{"formula": "PbGeS2", "sg": "No. 202", "xc": "ML-r2SCAN", "bulk modulus [GPa]": 35.1}
{"formula": "Mg0.3125Zn0.6875O/Al0.5625Ga0.4375N heterojunction on a (0001) GaN substrate", "xc": "ML-HSE06 + SOC", "remark": "this method failed a lab check", "hole barrier from the first layer into the second [eV]": 0.17}
{"formula": "amorphous Hf-La-Zr-Si-O (cation ratio Hf:La:Zr:Si = 31:30:21:18)", "xc": "ML-r2SCAN with HSE06's shift", "remark": "a learned potential made the glass; this method failed a lab check", "estimated Tauc gap [eV]": 5.52}
{"formula": "Pd(111) (Fm-3m) on top of Al2O3(100) (C2/m)", "xc": "ML-r2SCAN+rVV10 with HSE06 band edges", "remark": "this method failed a lab check", "electron barrier [eV]": 3.08}